Q: What does ML-r²SCAN+rVV10 give for (Al$_{2}$O$_{3}$)$_{0.342}$(TiO$_{2}$)$_{0.604}$(BaO)$_{0.054}$ glass (remark: a learned potential made the glass)?
A: The energy of formation from the elements is -3.27 eV per atom.

Q: What does ML-DFT (r2SCAN) give for hexagonal Re$_{3}$Ru$_{2}$OsB$_{9}$(21-30) in P-62m, #189?
A: The E$_{vac}$ − E$_{F}$ is 4.86 eV.

Q: What does ML-r²SCAN+rVV10 give for TiAl(101) in contact with Mo-ended Mo$_{3}$Si(001) (remark: this method failed a lab check)?
A: The work of interfacial separation per unit area is 3.80 J m-2.

Task: estimate the ML-r²SCAN with HSE06 band edges result for H at an interstitial site in perovskite CdHfO$_{3}$ (in the growth regime where the defect forms most readily) (remark: further charges may be stable).
Answer: formation energy for E$_{F}$ in the middle of the band gap 0.16 eV